Approximate values from a learned model for materials that may not exist (not simulated directly).

## AgTl(SeO₄)₂ (No. 12)
ML-r2SCAN results
effective hole mass: 4.5 m_e